Calculated results with some random noise added

approximate hybrid DFT (HSE06) gives the (Al_{Hf}–V_{O}) defect complex in monoclinic HfO2 (remark: at or just beyond a band edge in HSE06) a (−2/−3) thermodynamic transition level above the valence band edge of 5.64 eV.
approximate hybrid DFT (HSE06) predicts that Al on Y's site next to Al on Y's site in cubic Y2O3 (Ia-3) (remark: the host may rearrange around Al_Y–Al_Y(+2)) has a (+2/+1) thermodynamic transition level above the valence band edge of 0.78 eV.